{"formula": "tetragonal ZnCdGe₂As₄ (1 0 0)", "sg": "I4̄", "xc": "ML-RPBE", "ΔE_H (RPBE) [eV]": 0.17}
{"formula": "tetragonal Zr₄RhPd (1 1 0)", "sg": "P4/mmm", "xc": "ML-DFT-r2SCAN", "hydrogen adsorption energy calculated with the r²SCAN functional [eV]": -1.05}
{"formula": "CaTbAl2Cu5", "sg": "R-3m", "case": "(0001) surface", "xc": "ML-RPBE", "ΔE_C (RPBE) [eV]": 2.51}
{"formula": "Pb2TiSi2O8", "sg": "P4bm", "case": "(100) surface", "xc": "an ML model of the study of adsorption in HSE06+D4 (starting from r2SCAN's structures)", "adsorption energy of fluorine from HSE06 with the D4 dispersion correction [eV]": 0.55}